Estimated by a model fitted to DFT

Compound & Theory & Remark & Interfacial work of separation [J/m²] \\
\hline
film of fcc Pt(111) on orthorhombic SrV$_2$O$_6$(100) & ML-r2SCAN+rVV10 & this method failed a lab check: work of separation & 0.57 \\
film of trigonal Ho$_2$O$_2$Se(0001) on cubic BP(111)B & ML-r2SCAN+rVV10 & - & 1.24 \\
film of trigonal Ti$_2$O(0001) on AlB2-type YSi$_2$(10$\bar{1}$1) & ML-r2SCAN+rVV10 & - & 3.42 \\
film of cubic Pd$_{13}$Te$_3$(111) on cubic C(111) & ML-r2SCAN+rVV10 & this method failed a lab check: work of separation & 3.82 \\
P6/mmm YB2(10-11) on I4/mmm In(101) & ML-r2SCAN+rVV10 & - & 1.86 \\
film of hexagonal NbB$_2$(10$\bar{1}$1) on WC-type MoP(10$\bar{1}$0) & ML-r2SCAN+rVV10 & - & 2.17 \\
film of cubic C(100) on cubic RbI(100) & ML-r2SCAN+rVV10 & - & 0.34 \\
film of cubic CoCr$_2$O$_4$(100) on cubic KMgF$_3$(100) & ML-r2SCAN+rVV10 & - & 1.15 \\
film of C15 YRh$_2$(110) on bcc Cs(110) & ML-r2SCAN+rVV10 & - & 1.03 \\
R-3c Ti2O3(11-20) on Fm-3m Au(111) & ML-r2SCAN+rVV10 & - & 1.22 \\
Ti-terminated CaTiO$_3$(010) (orthorhombic perovskite type)–Pt(111) interface & ML-r2SCAN+rVV10 & this method failed a lab check: a work of adhesion's change between two substrates & 1.4 \\
film of monoclinic Ta$_6$S(100) on trigonal Ti$_2$O(0001) & ML-r2SCAN+rVV10 & - & 4.08 \\
film of hexagonal MoTe$_2$(0001) on orthorhombic Sr$_2$PdO$_3$(001) & ML-r2SCAN+rVV10 & - & 0.4 \\
film of hexagonal Nb$_3$S$_4$(10$\bar{1}$0) on rhombohedral Al$_2$O$_3$(01$\bar{1}$2) & ML-r2SCAN+rVV10 & this method failed a lab check: work of separation & 1.29 \\
I-42m Cu2CdGeSe4(001) on I4/mcm RbN3(112) & ML-r2SCAN+rVV10 & - & 0.43 \\
film of B2 VTc(110) on cubic Ba$_3$SnO(100) & ML-r2SCAN+rVV10 & - & 2.21 \\
Fm-3m TaC(100) on P-4m2 AlGaAs2(001) [zincblende (100)] & ML-r2SCAN+rVV10 & this method failed a lab check: work of separation & 0.86 \\
film of antiperovskite Sr$_3$BiN(110) on cubic Y$_2$O$_3$(110) & ML-r2SCAN+rVV10 & - & 1.03 \\
film of tetragonal V$_8$N(100) on tetragonal YSi$_2$(001) & ML-r2SCAN+rVV10 & - & 4.01 \\
film of cubic RhSi(110) on cubic CdS(110) & ML-r2SCAN+rVV10 & this method failed a lab check: work of separation & 1.03 \\
film of orthorhombic Cu$_3$Ge(100) on orthorhombic MgSiN$_2$(100) & ML-r2SCAN+rVV10 & this method failed a lab check: work of separation & 1.5 \\
film of CsCl-type NdCd(111) on cubic SiC$_2$N$_4$(111) & ML-r2SCAN+rVV10 & this method failed a lab check: work of separation & 1.69 \\
film of fcc Ni(100) on cubic ScF$_3$(100) & ML-r2SCAN+rVV10 & this method failed a lab check: work of separation & 0.67 \\
VSi-terminated V$_3$Si(001) (A15 type)–Zr(0001) interface & ML-r2SCAN+rVV10 & this method has passed no lab check, and failed one on pairs that react & 4.23 \\
Pm-3m BaZrO3(110) on P4/nmm BiOI(001) & ML-r2SCAN+rVV10 & - & 0.29 \\